Machine-learned estimates follow: all values approximate what the named method would give, and none is a calculation or measurement. Some random noise has been added.

ML-predicted r2SCAN | Zr at an interstitial site at the Fe3Si (D03)/SiGe(110) interface (remark: an idealized interface) | dopant segregation energy (positive if the dopant prefers the semiconductor interior to every interface site) | about -2.5 eV
With the ML-predicted r2SCAN functional, the best-site segregation energy for a single S atom replacing Si at the junction of Cr and Si(111) (remark: an idealized interface) works out to about -2.4 eV.
Property: minimum segregation energy (interface minus semiconductor interior, at the most favourable site); system: Ga occupying one Si site at the Si(111) face beneath a layer of W5Si3 (remark: an idealized interface); ML-predicted r2SCAN value: -0.77 eV.
Question: For an interstitial C atom at an interface site in the Ni5Ga3/Si(001) stack (remark: an idealized interface), what is the segregation energy (best interface site versus semiconductor bulk, negative values favour pile-up) in ML-predicted r2SCAN? Answer: about -2.0 eV.
According to ML-predicted r2SCAN, the segregation energy (dopant energy at the best interface site minus that inside the semiconductor) for In at a site normally held by Si placed at the amorphous Si0.9Ge0.1O2-on-Si(001) interface (remark: an idealized interface; a learned potential made the glass) equals -0.9 eV.
The ML-predicted r2SCAN value of the segregation energy (final minus initial energy as the dopant leaves the semiconductor interior for the best interface site) for amorphous Y0.6B0.4O1.5 on Si(001) with Te at a site normally held by Si at the interface (remark: an idealized interface; a learned potential made the glass) is -1.1 eV.
The ML-predicted r2SCAN data give the segregation energy per atom (most stable interface position minus a position inside the semiconductor) for a single vanadium interstitial at the Si(001) face beneath a layer of WNi4 (remark: an idealized interface) as -2.0 eV.
ML-predicted r2SCAN | an extra Ti atom between lattice sites at the junction of LaSi2 (ThSi2 type) and SiGe(110) (remark: an idealized interface) | segregation energy (negative when the best interface site is more stable than a site inside the semiconductor) | about -1.6 eV
The ML-predicted r2SCAN functional places the segregation energy (final minus initial energy as the dopant leaves the semiconductor interior for the best interface site) for an interstitial Zr atom at the interface that Si(001) forms with Zr5Te4 (remark: an idealized interface) at -2.4 eV.
With exchange and correlation described by ML-predicted r2SCAN, the bulk-to-interface transfer energy (dopant energy at the best interface site minus that in the semiconductor) for Sb substituting for Si at the junction of Pd2B and Si(001) (remark: an idealized interface) is -1.0 eV.
For Se at a site normally held by Si at the plane of contact between Ni2In3 and Si(001) (remark: an idealized interface), ML-predicted r2SCAN gives the best-site segregation energy as -1.98 eV.
For the energy of segregation (dopant at the optimal interface site minus dopant in the semiconductor) of Ta at an interstitial site at the Sr5Ge3/Ge(110) interface (remark: an idealized interface), ML-predicted r2SCAN yields -2.5 eV.
Here the interfacial dopant segregation energy for the B_Si substitutional defect sitting between the LaIr5 film and the Si(111) surface (remark: an idealized interface) is given by ML-predicted r2SCAN as -0.8 eV.
For the interfacial segregation energy for substitutional P on the Si site at the interface that Si(110) forms with Ta (remark: an idealized interface), the ML-predicted r2SCAN value is about -1.06 eV.
